Calculated results with some random noise added

Formula & Symmetry & Case & Method & Remark & Result \\
\hline
beta-Ga2O3 & - & defect pair of a substitutional nitrogen impurity at the oxygen site and a substitutional fluorine impurity at the oxygen site & approximate HSE06 hybrid DFT & F_O–N_O(+4) may not be converged & (4+/2+) charge transition level above the VBM 0.88 eV \\
monoclinic ZrO2 & - & defect pair of a substitutional tantalum impurity at the zirconium site and a substitutional aluminum impurity at the zirconium site & approximate HSE06 hybrid DFT & at or just beyond a band edge in HSE06 & (-/2-) charge transition level above the VBM 5.42 eV \\
monoclinic HfO2 & P21/c & Mg on Hf's site next to Sr on Hf's site & approximate HSE06 hybrid DFT & the host may rearrange around Mg_Hf–Sr_Hf(-2); Mg_Hf–Sr_Hf(-4) may not be converged & (2-/4-) charge transition level above the VBM 1.96 eV \\
2H-WS2 & P63/mmc, no. 194 & defect pair of a tungsten monovacancy and a tungsten monovacancy & approximate HSE06 hybrid DFT & v_W–v_W(-2) may not be converged; the host may rearrange around v_W–v_W(-1) & (-/2-) charge transition level above the VBM 0.6 eV \\